Q: What does ML-r2SCANh, of the electrons alone, at long wavelengths give for Mg3B20 (space group #160)?
A: The refractive index anisotropy (Δn) is 0.05.